Compound, Functional, Valence-band offset (Sb2Se3 minus YCrO3) [eV]
Sb2Se3 (100)/YCrO3 (001) stack, ML-r²SCAN+rVV10 with HSE06 band edges, 0.85